{"formula": "CuFMg2", "sg": "Fm-3m", "xc": "ML-r²SCAN", "plasma frequency [eV]": 6.06}
{"formula": "Ce6Sc6Cr6Ge7C3", "sg": "R3", "xc": "ML-r²SCAN", "plasma frequency [eV]": 0.87}
{"formula": "Li2Ti3AgIrAu2", "sg": "R-3m", "xc": "ML-r²SCAN", "plasma frequency [eV]": 2.13}
{"formula": "Sc₆MnGa₂", "sg": "#189", "xc": "ML-r²SCAN", "plasma frequency [eV]": 2.26}
{"formula": "Ta3FeCo2Sn4Pt3Rh3", "sg": "P1", "xc": "ML-r²SCAN", "plasma frequency [eV]": 1.77}
{"formula": "IrAuZn", "sg": "#129", "xc": "ML-r²SCAN", "plasma frequency [eV]": 5.55}
{"formula": "MnPd₅Ge₆", "sg": "#65", "xc": "ML-r²SCAN", "plasma frequency [eV]": 4.04}
{"formula": "Pd₆Rh₅Ga", "sg": "#71", "xc": "ML-r²SCAN", "plasma frequency [eV]": 3.99}